Estimated by a model fitted to DFT

Task: estimate the surrogate HSE06 result for the Co interstitial and interstitial C side by side in silicon (remark: shallow levels aren't counted).
Answer: transition level below conduction band (0/-1) 0.27 eV

Q: What does estimated HSE06 give for a complex of nitrogen substituting for oxygen and tin substituting for gallium in β-Ga2O3 (remark: shallow levels aren't counted)?
A: The +2/+1 thermodynamic level below the CBM is 3.08 eV.

Q: What does ML-predicted HSE06 give for the nearest-neighbour configuration of the Li_Mg substitutional defect and a single Hf atom replacing Mg in rock-salt MgO (remark: shallow levels aren't counted)?
A: The charge transition level (+1/0) below the conduction band minimum is 0.82 eV.

Task: estimate the surrogate HSE06 result for P at a site normally held by Zr directly beside Sb substituting for Hf in Hf0.5Zr0.5O2 in hafnia's polar orthorhombic form, with Hf and Zr in alternate (001) planes (remark: shallow levels aren't counted).
Answer: transition level below conduction band (0/-2) 1.12 eV

Q: What does surrogate HSE06 give for one P atom in place of a host O atom with the Sn-on-Hf substitution as its nearest neighbour in monoclinic HfO2 (remark: shallow levels aren't counted)?
A: The transition level below conduction band (+5/+3) is 3.86 eV.